Machine-learning estimates, not calculations

[surrogate r2SCAN+rVV10] TiAl(101)/BaSO4(100) (baryte type) stack (remark: this method failed a lab check: a work of adhesion's change between two substrates): work of separation = 0.85 J/m²
[surrogate r2SCAN+rVV10] hexagonal Hf2S(10-10) covered by cubic SrMg(110): work of separation = 1.57 J/m²
[surrogate r2SCAN+rVV10] half-Heusler LiZnN(110) covered by bcc Cr(100) (remark: this method failed a lab check: work of separation): work of separation = 2.41 J/m²
[surrogate r2SCAN+rVV10] cubic Li2Te(111) covered by cubic SrHg(110) (remark: this method failed a lab check: work of separation): work of separation = 0.6 J/m²
[surrogate r2SCAN+rVV10] Pt3Sn(111)/Al2O3(01−12) (corundum structure) stack (remark: this method failed a lab check: a work of adhesion's change between two substrates): work of separation = 1.14 J/m²
[surrogate r2SCAN+rVV10] α-W(110) covered by hexagonal Ta5N6(10-10): work of separation = 4.49 J/m²
[surrogate r2SCAN+rVV10] α-BiNbO4(110) covered by kagome CoSn(10-10) (remark: this method failed a lab check: work of separation): work of separation = 1.42 J/m²
[surrogate r2SCAN+rVV10] Na(110) on N-ended MoN(11−20) (δ-MoN structure) (remark: this method has passed no lab check, and failed one on pairs that react): work of separation = 1.49 J/m²
[surrogate r2SCAN+rVV10] Fm-3m TbTe(100) on I4/m Ta4N5(001): work of separation = 1.3 J/m²
[surrogate r2SCAN+rVV10] cubic Cs2TeBr6(111) covered by trigonal AgScSe2(0001): work of separation = 0.62 J/m²
[surrogate r2SCAN+rVV10] Imma BaPbO3(121) on P31c Ge3N4(10-10): work of separation = 2 J/m²
[surrogate r2SCAN+rVV10] α-Al(110) covered by B2 YAg(100): work of separation = 2.6 J/m²
[surrogate r2SCAN+rVV10] Im-3m W(110) on P-4m2 HgCdTe2(112) [zincblende (110)] (remark: this method failed a lab check: work of separation): work of separation = 2.11 J/m²
[surrogate r2SCAN+rVV10] fcc Cu(111) covered by L12 VIr3(110): work of separation = 3.95 J/m²
[surrogate r2SCAN+rVV10] pyrite-type PdAs2(110) covered by CrB-type NiB(010): work of separation = 1.74 J/m²
[surrogate r2SCAN+rVV10] cubic CuBr(100) covered by hexagonal LiPd(10-10) (remark: this method failed a lab check: work of separation): work of separation = 1.55 J/m²
[surrogate r2SCAN+rVV10] orthorhombic CaTiO3(010) covered by cubic AgCl(100): work of separation = 1.05 J/m²
[surrogate r2SCAN+rVV10] RuAl(110)/SnO2(100) (rutile type) stack (remark: this method failed a lab check: a work of adhesion's change between two substrates): work of separation = 2.87 J/m²
[surrogate r2SCAN+rVV10] K(110)/S-terminated Ti2SC(0001) (211 MAX type) stack (remark: this method has passed no lab check, and failed one on pairs that react): work of separation = 1.47 J/m²
[surrogate r2SCAN+rVV10] C40 TaGe2(10-10) covered by monoclinic Nb2Se(001): work of separation = 1.99 J/m²
[surrogate r2SCAN+rVV10] cubic V3Sb(110) covered by orthorhombic RuB2(110): work of separation = 5.28 J/m²
[surrogate r2SCAN+rVV10] rhombohedral Y2C(0001) covered by hexagonal PtSb(10-10): work of separation = 2.3 J/m²
[surrogate r2SCAN+rVV10] stannite Cu2CdGeTe4(110) covered by cubic GaSb(110): work of separation = 0.74 J/m²
[surrogate r2SCAN+rVV10] rhombohedral RbDyO2(10-11) covered by hexagonal AlB2(10-11) (remark: this method failed a lab check: work of separation): work of separation = 0.6 J/m²